## Ti4Nb2TlBi2P2 (space group I4mm)
ML-DFT (r2SCAN) results
volume-normalised absorption cross-section of a small spherical particle in water over 700–1350 nm: 4.95 μm²/μm³

## TmBi2O4Br (space group P4/mmm, tetragonal)
ML-DFT (r2SCAN) results
vibrational free energy at 100 K: 43.1 meV per atom

## Er8Hf3SnS19 (space group P21, monoclinic)
ML-DFT (r2SCAN) results
remark: 4f levels left out
estimated direct band gap: 1.56 eV

## Ca12Sc9Fe2 (space group R-3m)
ML-DFT (r2SCAN) results
resistivity–mean free path product (ρλ): 43.6 ×10⁻¹⁶ Ω m²

## MgUSb2O7 (space group Pbcm, orthorhombic)
ML-DFT (r2SCAN) results
first moment of the normalized phonon density of states: 328 1/cm

## Li4PbV2SiO10 (space group P-4m2, tetragonal)
ML-r²SCAN+U results
valence-band separation E_v1 − E_v2 within the VBM spin channel: 0.058 eV

## CsK2LiCu3I7 (space group P63mc, hexagonal)
ML-r²SCAN+rVV10 results
magnetization M: 0.000 μB/atom

## AgSbCl4 (space group C2/c, monoclinic)
ML-r²SCAN + spin-orbit coupling results
valence-band spin splitting: 0.00 meV